Estimates for ideal, clean interfaces

When Fm-3m YH2(110) on F-43m InP(110) is calculated with estimated r2SCAN+rVV10 (remark: this method failed a lab check: work of separation), the ideal work of separation (W_sep) is 1.37 J/m².
When NbSi2 (0001) on top of Cu2SnTe3 (010) is calculated with estimated r2SCAN+rVV10, the ideal work of separation (W_sep) is 1.54 J/m².
When NbP (103) on top of Mg (0001) is calculated with estimated r2SCAN+rVV10, the ideal work of separation (W_sep) is 1.85 J/m².
When MoSi2 (001) on top of CsCl (100) is calculated with estimated r2SCAN+rVV10 (remark: this method failed a lab check: work of separation), the ideal work of separation (W_sep) is 0.49 J/m².
When V (111) on top of SrSn2As2 (0001) is calculated with estimated r2SCAN+rVV10, the ideal work of separation (W_sep) is 2.7 J/m².
When Cmcm ScGe2(021) on F-43m BeTe(110) is calculated with estimated r2SCAN+rVV10 (remark: this method failed a lab check: work of separation), the ideal work of separation (W_sep) is 1.06 J/m².
When Ti (0001) in contact with Nb-terminated Nb2AlC (0001) (211 MAX structure) is calculated with estimated r2SCAN+rVV10 (remark: this method has passed no lab check, and failed one on pairs that react), the separation work is 4.88 J/m².
We ran estimated r2SCAN+rVV10 on Ta2C (0001) on top of Ti2InN (0001) and found that its ideal work of separation (W_sep) is 5.9 J/m².
We ran estimated r2SCAN+rVV10 on YbIn (110) on top of WTe2 (001) and found that its ideal work of separation (W_sep) is 1.05 J/m².
When Hf3Si2 (100) on top of La2O2Se (01-11) is calculated with estimated r2SCAN+rVV10 (remark: this method failed a lab check: work of separation), the ideal work of separation (W_sep) is 1.47 J/m².
We ran estimated r2SCAN+rVV10 on I4/mcm Hf2Si(211) on P63/mmc Ti2AlC(0001) and found that its ideal work of separation (W_sep) is 4.11 J/m².
We ran estimated r2SCAN+rVV10 on Sr3As4 (110) on top of Sr2Nb2O7 (010) and found that its ideal work of separation (W_sep) is 0.67 J/m².
When PbBr2 (101) on top of NaI (110) is calculated with estimated r2SCAN+rVV10, the ideal work of separation (W_sep) is 0.37 J/m².
We ran estimated r2SCAN+rVV10 on P-3m1 Sc2C(0001) on Pnma Ni3B(010) and found that its ideal work of separation (W_sep) is 3.99 J/m².
When Cu3Ge (100) on top of Tc (0001) is calculated with estimated r2SCAN+rVV10, the ideal work of separation (W_sep) is 4.3 J/m².
We ran estimated r2SCAN+rVV10 on TiIr3 (110) on top of Cu3Au (100) and found that its ideal work of separation (W_sep) is 3.99 J/m².
When ZrGe2 (010) on top of GaAs (100) is calculated with estimated r2SCAN+rVV10 (remark: this method failed a lab check: work of separation), the ideal work of separation (W_sep) is 1.72 J/m².
We ran estimated r2SCAN+rVV10 on P63mc CuI(10-10) on P4/mmm K2PdCl4(001) and found that its ideal work of separation (W_sep) is 0.2 J/m².
We ran estimated r2SCAN+rVV10 on rhombohedral MoS2 (0001) on top of K3P (10-10) and found that its ideal work of separation (W_sep) is 0.46 J/m².
When I4/mcm Cr5B3(112) on Pm-3m TmTl(100) is calculated with estimated r2SCAN+rVV10, the ideal work of separation (W_sep) is 3.74 J/m².
We ran estimated r2SCAN+rVV10 on SrBi2Ta2O9 (100) on top of K3OI (100) and found that its ideal work of separation (W_sep) is 1.95 J/m².
We ran estimated r2SCAN+rVV10 on Nb2AlC (0001) on top of CoGe (001) and found that its ideal work of separation (W_sep) is 4.58 J/m².
We ran estimated r2SCAN+rVV10 on K(110) on AlPO4(10−12) (berlinite structure) (remark: this method failed a lab check: a work of adhesion's change between two substrates) and found that its separation work is 0.52 J/m².
We ran estimated r2SCAN+rVV10 on InSb (111)A on top of BaAgP (0001) and found that its ideal work of separation (W_sep) is 0.86 J/m².
We ran estimated r2SCAN+rVV10 on C2/m AlNbO4(001) on I-42m Ag2ZnSnS4(110) and found that its ideal work of separation (W_sep) is 0.46 J/m².
When ErAs (100) on top of ZrSi2 (010) is calculated with estimated r2SCAN+rVV10, the ideal work of separation (W_sep) is 2.05 J/m².
We ran estimated r2SCAN+rVV10 on Rh (100) on top of TbAsO4 (110) (remark: this method failed a lab check: work of separation) and found that its ideal work of separation (W_sep) is 1.27 J/m².
We ran estimated r2SCAN+rVV10 on Mo3Te4 (10-11) on top of SrCl2 (110) (remark: this method failed a lab check: work of separation) and found that its ideal work of separation (W_sep) is 0.41 J/m².
We ran estimated r2SCAN+rVV10 on KNbO3 (100) on top of SrHfO3 (101) and found that its ideal work of separation (W_sep) is 1.12 J/m².
We ran estimated r2SCAN+rVV10 on Pnma PbBr2(001) on P-3m1 Mg3Sb2(10-11) and found that its ideal work of separation (W_sep) is 0.55 J/m².
We ran estimated r2SCAN+rVV10 on ScPd3 (111) on top of TaS2 (0001) and found that its ideal work of separation (W_sep) is 2.08 J/m².
We ran estimated r2SCAN+rVV10 on Ir (110) on top of BaPd (010) and found that its ideal work of separation (W_sep) is 2.41 J/m².